Estimated by a model fitted to DFT

Within ML-estimated r2SCAN+rVV10, I4/mmm TiGa3(112) on Pm-3n Nb3Sn(110) is found to have a work of separation W_sep of 4.2 J/m^2.
Within ML-estimated r2SCAN+rVV10, a FeCo(110) [Pm-3m]/Bi2Al4O9(010) [Pbam] stack (remark: this method failed a lab check: work of separation) is found to have a work of separation W_sep of 0.56 J/m^2.
a Ni3S2(01-12) [R32]/PbTiO3(210) [P4mm] stack was studied in ML-estimated r2SCAN+rVV10 (remark: this method failed a lab check: work of separation), where its work of separation W_sep equals 0.95 J/m^2.
Within ML-estimated r2SCAN+rVV10, the Ba(110)/V-terminated V3Si(111) (A15 structure) interface (remark: this method has passed no lab check, and failed one on pairs that react) is found to have a work of separation W_sep of 1.75 J/m^2.
a TbHg(111) [Pm-3m]/MgPd(100) [Pm-3m] stack was studied in ML-estimated r2SCAN+rVV10, where its work of separation W_sep equals 2.75 J/m^2.
a RuO2(110) [P42/mnm]/CdTe(110) [F-43m] stack was studied in ML-estimated r2SCAN+rVV10 (remark: this method failed a lab check: work of separation), where its work of separation W_sep equals 0.97 J/m^2.
R-3c LaCuO3(01-12) on Pbca PdS2(001) was studied in ML-estimated r2SCAN+rVV10 (remark: this method failed a lab check: work of separation), where its work of separation W_sep equals 1.04 J/m^2.
a Nb5B6(010) [Cmmm]/ScAuSn(110) [F-43m] stack was studied in ML-estimated r2SCAN+rVV10 (remark: this method failed a lab check: work of separation), where its work of separation W_sep equals 3.34 J/m^2.
a Pd3Sn(111) [Pm-3m]/MgCl2(0001) [P-3m1] stack was studied in ML-estimated r2SCAN+rVV10 (remark: this method failed a lab check: work of separation), where its work of separation W_sep equals 0.29 J/m^2.
Within ML-estimated r2SCAN+rVV10, a Mo3Ge(100) [Pm-3n]/Re(10-11) [P63/mmc] stack is found to have a work of separation W_sep of 5.27 J/m^2.
Within ML-estimated r2SCAN+rVV10, a TaIr3(100) [Pm-3m]/PtIn2(111) [Fm-3m] stack is found to have a work of separation W_sep of 3.14 J/m^2.
Within ML-estimated r2SCAN+rVV10, Pnnm Pd2B(101) on Pnnm RuP2(010) (remark: this method failed a lab check: work of separation) is found to have a work of separation W_sep of 2.52 J/m^2.